Output of a DFT surrogate for materials that may not exist (not first-principles results).

Q: What does ML-r2SCAN meta-GGA give for MnCu5Zn6 (Immm)?
A: The room-temperature resistivity is 9.0 μΩ-cm.

Task: estimate the ML-r²SCAN with HSE06 band edges result for Ru2P/AlGaN2(000-1) (remark: this method failed a lab check).
Answer: Schottky barrier to the conduction band 1.94 eV

Q: What does ML-DD-RSH-CAM give for a F atom occupying a S lattice site (F_S) in SrS3 (P-421m) (remark: further charges may be stable)?
A: The trap level Et − Ev (0/+) is 0.62 eV.

Q: What does ML-r2SCAN meta-GGA give for the (11-2) surface of Tl2Ag2ThSe4 (C2/m)?
A: The ionization potential (IP) is 4.97 eV.

Q: What does ML-r2SCAN meta-GGA give for NbAuZn (P-62m)?
A: The unscreened plasma frequency is 2.81 eV.

Q: What does ML-r²SCAN+rVV10 give for a neutral Mg-site vacancy (V_Mg) in Mg5Se4S (I-4) (Mg-rich regime)?
A: The E_f is 5.81 eV.

Q: What does ML-r2SCAN meta-GGA give for K2Cr3As3 (Amm2)?
A: The compression modulus is 32.0 GPa.

Q: What does ML-HSE06 hybrid DFT give for Na4Ga6Co3S14 (C222)?
A: The predicted bandgap energy is 3.07 eV.

Q: What does ML-r2SCAN meta-GGA give for 66.4Al2O3–20.6Ta2O5–13.1SiO2 glass (mol%) (remark: a learned potential made the glass)?
A: The formation energy is -3.06 eV atom⁻¹.

Q: What does an ML model of a dielectric-dependent hybrid with spin–orbit coupling give for the PbTi0.25Ge0.75O3–PbSn0.5Ti0.5O3 heterointerface, coherently strained to (001)-oriented Ba0.5Ca0.5Sn0.75Ti0.25O3 (remark: this method failed a lab check)?
A: The CBO (PbSn0.5Ti0.5O3 relative to PbTi0.25Ge0.75O3) is 0.66 eV.

Task: estimate the ML-r2SCAN meta-GGA result for a neutral O vacancy in MgGeO3 (C2/c) (O-rich).
Answer: E_f 3.77 eV

Q: What does ML-r2SCAN meta-GGA give for Li4Pb3O8 (R-3m)?
A: The r2SCAN electronic dielectric constant is 4.40.